Estimated by a model fitted to DFT

crystal & theory & remark & work of separation [J/m²] \\
\hline
Nb$_3$Pt (110) [Pm-3n] with an Ag (100) [Fm-3m] overlayer & ML-estimated r2SCAN+rVV10 & - & 2.9 \\
Co$_2$MnGe (110) [Fm-3m] with a PdHg (110) [P4/mmm] overlayer & ML-estimated r2SCAN+rVV10 & - & 2.6 \\
HoTl (100) [Pm-3m] with an IrGe$_4$ (10-10) [P3$_1$21] overlayer & ML-estimated r2SCAN+rVV10 & - & 3.1 \\
ZrW$_2$ (111) [Fd-3m] with an Os (0001) [P6$_3$/mmc] overlayer & ML-estimated r2SCAN+rVV10 & - & 6.3 \\
P4/nmm Bi2OS2(001) on I-42d CuInS2(110) & ML-estimated r2SCAN+rVV10 & - & 0.4 \\
RuSi (110)/Ba (110) interface & ML-estimated r2SCAN+rVV10 & this method has passed no lab check, and failed one on pairs that react & 1.9 \\
TaN-terminated Ta$_2$N (10−11)/Cu (111) interface & ML-estimated r2SCAN+rVV10 & this method has passed no lab check, and failed one on pairs that react & 2.6 \\
YCuS$_2$ (100) [Pnma] with a BaMoO$_3$ (100) [Pm-3m] overlayer & ML-estimated r2SCAN+rVV10 & this method failed a lab check: work of separation & 1.1 \\
ZnTe (110) [F-43m] with a HfSe$_3$ (10-1) [P2$_1$/m] overlayer & ML-estimated r2SCAN+rVV10 & - & 0.2 \\
CaAgAs (10-10) [P-62m] with a LaPd$_3$ (100) [Pm-3m] overlayer & ML-estimated r2SCAN+rVV10 & this method failed a lab check: work of separation & 2.6 \\
PbTe (110) [Fm-3m] with a SrTiO$_3$ (100) [Pm-3m] overlayer & ML-estimated r2SCAN+rVV10 & - & 0.6 \\
V$_3$Sn (110) [Pm-3n] with a TaAs (001) [I4$_1$md] overlayer & ML-estimated r2SCAN+rVV10 & - & 5.4 \\